At the ML-DFT (r2SCAN) level, Fe39Ga61 glass (remark: a learned potential made the glass; the modulus is about 15% above a fully relaxed glass's) shows a modulus of elasticity of 97 GPa.
At the ML-r²SCAN+rVV10 level, amorphous Ge14Se32S54 (remark: a learned potential made the glass) shows a modulus of elasticity of 11 GPa.